Machine-learning estimates, not calculations

crystal & theory & remark & result \\
\hline
VB(010) [Cmcm] on top of Mo$_3$Al$_2$C(100) [P4$_1$32] & estimated r2SCAN+rVV10 & - & work of separation (WoS) 5.77 J/m2 \\
NbP(101) [I4$_1$md] on top of SiSe$_2$(100) [Ibam] & estimated r2SCAN+rVV10 & this method failed a lab check: work of separation & work of separation (WoS) 0.49 J/m2 \\
TbPO$_4$(110) [I4$_1$/amd] on top of SnS(100) [Pnma] & estimated r2SCAN+rVV10 & - & work of separation (WoS) 0.34 J/m2 \\
Fm-3m HfN(100) on I-43m Ca4Al6O13(100) & estimated r2SCAN+rVV10 & this method failed a lab check: work of separation & work of separation (WoS) 2.44 J/m2 \\
CaF$_2$(111) [Fm$\bar{3}$m] on top of KErTe$_2$(0001) [R$\bar{3}$m] & estimated r2SCAN+rVV10 & - & work of separation (WoS) 0.22 J/m2 \\
I4/mmm Sr2TiO4(001) on Fd-3m ZnRh2O4(100) & estimated r2SCAN+rVV10 & - & work of separation (WoS) 1.44 J/m2 \\
HfSiS(001) [P4/nmm] on top of YNi$_2$(111) [Fd$\bar{3}$m] & estimated r2SCAN+rVV10 & - & work of separation (WoS) 2.04 J/m2 \\
Zr(0001)/rock salt-type LiF(110) interface & estimated r2SCAN+rVV10 & this method failed a lab check: a work of adhesion's change between two substrates & interfacial cleavage energy 0.8 J/m2 \\
Ni(111) [Fm$\bar{3}$m] on top of Sr$_3$SnO(100) [Pm$\bar{3}$m] & estimated r2SCAN+rVV10 & - & work of separation (WoS) 2.18 J/m2 \\
RhF$_3$(01$\bar{1}$2) [R$\bar{3}$c] on top of RuAl$_2$(001) [Fddd] & estimated r2SCAN+rVV10 & - & work of separation (WoS) 2.03 J/m2 \\
TiAl$_3$(001) [I4/mmm] on top of CuPN$_2$(101) [I$\bar{4}$2d] & estimated r2SCAN+rVV10 & this method failed a lab check: work of separation & work of separation (WoS) 3.41 J/m2 \\
Cmcm ZrSi2(010) on R-3m Ba2NF(10-14) & estimated r2SCAN+rVV10 & this method failed a lab check: work of separation & work of separation (WoS) 1.9 J/m2 \\